Estimates, from a fitted model

Columns: ML-estimated coefficient of thermal conductivity [W/(cm K)]; ML-estimated volume per atom [Å³]; ML-estimated enthalpy of formation from the elements [eV/atom]; ML-estimated Young's modulus [GPa]
YbSr2As2: 0.0165 29.1 -1.3 71
V<sub>5</sub>BaAs<sub>3</sub>: 0.0368 17.48 -0.65 133
Bi0.77Sb1.23Se3 [Pnma]: 0.0063 27.4 -0.27 37.6
GdNiSb: 0.0254 21.4 -1.0 126
CaCrS4: 0.0215 21.3 -1.1 53
HfClSn: 0.155 22.2 -1.0 94
FeSb (iron monoantimonide) [P6<sub>3</sub>/mmc, hexagonal]: 0.073 17.69 -0.08 143
AlMgNaF<sub>6</sub>: 0.054 11.46 -3.8 102